Rough figures, taken from calculations and perturbed at random.

Property: barrier height for holes going from the bottom layer to the top layer; system: MoTe2/BiBrTe bilayer (remark: this method failed a lab check: barrier for holes); approximate r²SCAN+rVV10 with HSE06 band edges value: -0.38 eV.
At the approximate r²SCAN+rVV10 with HSE06 band edges level, the barrier height for holes going from the bottom layer to the top layer for PbI2/MoO3 bilayer (remark: unreliable, as it has next to no gap; this method failed a lab check: barrier for holes) is about -2.0 eV.
Approximate r²SCAN+rVV10 with HSE06 band edges | PbO on In2Se3-tet (remark: this method failed a lab check: barrier for holes) | barrier height for holes going from the bottom layer to the top layer | about -0.1 eV
For GaGeTe/In2Se3-oct bilayer (remark: unreliable, as it has next to no gap; this method failed a lab check: barrier for holes), the approximate r²SCAN+rVV10 with HSE06 band edges barrier height for holes going from the bottom layer to the top layer is -0.57 eV.
The approximate r²SCAN+rVV10 with HSE06 band edges functional places the barrier height for holes going from the bottom layer to the top layer for PtO2/In2Se3-tet bilayer (remark: this method failed a lab check: barrier for holes) at about 2.61 eV.
We consider GaGeTe/phosphorene bilayer (remark: this method failed a lab check: barrier for holes), for which the approximate r²SCAN+rVV10 with HSE06 band edges barrier height for holes going from the bottom layer to the top layer is about 0.21 eV.
For GeBi2Te4/HfSe2 bilayer (remark: this method failed a lab check: barrier for holes), the approximate r²SCAN+rVV10 with HSE06 band edges barrier height for holes going from the bottom layer to the top layer is -0.3 eV.
